Surrogate-model predictions

Q: What does ML-estimated HSE06 hybrid DFT give for a defect pair of a C substitutional on O and a vanadium interstitial defect in cubic Y₂O₃ (remark: shallow levels aren't counted)?
A: The transition level below conduction band (+6/+5) is 3.73 eV.

Q: What does ML-predicted HSE06 give for Mg on B's site next to a vacancy of As in cubic BAs (space group F-43m) (remark: shallow levels aren't counted)?
A: The E_C − ε(0/-1) is 0.72 eV.

Q: What does ML-HSE06 give for Be on Hf's site next to P on Hf's site in polar orthorhombic HfO2 (remark: shallow levels aren't counted)?
A: The CBM-referenced depth of ε(-3/-5) is 0.68 eV.

Task: estimate the surrogate HSE06 result for a complex of a vacancy on the O sublattice and an interstitial Li atom at nearest-neighbour separation in α-quartz SiO2 (space group P3221) (remark: shallow levels aren't counted).
Answer: transition level below conduction band (+1/0) 1.87 eV

Task: estimate the ML-HSE06 result for the Cl_i defect as a nearest neighbour of the Hf-on-Al substitution in α-Al2O3 (remark: shallow levels aren't counted).
Answer: -1/-2 thermodynamic level below the CBM 0.5 eV

Task: estimate the ML-HSE06 result for Sc at a site normally held by Si in the first coordination shell of I on the Si sublattice in 4H-SiC (space group P63mc) (remark: shallow levels aren't counted).
Answer: charge transition level (+1/0) below the conduction band minimum 1.47 eV

Q: What does ML-DFT-HSE06 give for Y on B's site next to interstitial vanadium (V, which isn't a vacancy) in h-BN (space group P63/mmc) (remark: shallow levels aren't counted)?
A: The trap depth Ec − Et (0/−) is 0.57 eV.

Task: estimate the ML-HSE06 result for one K atom in an interstitial position and N occupying one O site on neighbouring sites in monoclinic ZrO2 (remark: shallow levels aren't counted).
Answer: depth of the +5/+3 level below the CBM 3.77 eV

Task: estimate the ML-predicted HSE06 result for one Sr atom in place of a host Ga atom immediately neighbouring one La atom in place of a host Ga atom in monoclinic Ga2O3 (remark: shallow levels aren't counted).
Answer: depth of the +1/0 level below the CBM 3.47 eV

Q: What does ML-HSE06 give for an extra C atom between lattice sites as a nearest neighbour of In substituting for Si in zinc-blende SiGe (an ordered alloy) (remark: shallow levels aren't counted)?
A: The energy of the 0/-1 transition below the conduction band bottom is 0.63 eV.

Task: estimate the ML-HSE06 result for a complex of Lu on the Mg site and a K interstitial in MgO (space group Fm-3m) (remark: shallow levels aren't counted).
Answer: +2/+1 thermodynamic level below the CBM 0.63 eV

Q: What does estimated HSE06 give for a Na_Be substitution paired with P on the O site in wurtzite BeO (space group P63mc) (remark: shallow levels aren't counted)?
A: The CBM-referenced depth of ε(-1/-2) is 4.83 eV.